According to ML-r2SCAN+rVV10 with HSE06 band edges, a Ni(100) contact to single-layer MoTe2 (remark: this method failed a lab check) has an electron barrier of 0.71 eV.